Estimates from a network trained on simulations for known or invented materials:

According to an ML model of the study of a defect (r2SCAN, against HSE06's band edges, with one trapped carrier's self-interaction removed), a native scandium interstitial (Sc_i) in ordered Sc0.125In0.875N (Cm, #8) (remark: further charges may be stable) has a defect's formation energy in mid-gap, under the growth that favours it of 1.58 eV. According to an ML model of the study of a defect (r2SCAN, against HSE06's band edges), gold on the aluminum site (AuAl) in ordered Ga0.75Al0.25P (P-43m, #215) (remark: further charges may be stable) has a defect's formation energy in mid-gap, under the growth that favours it of 1.60 eV.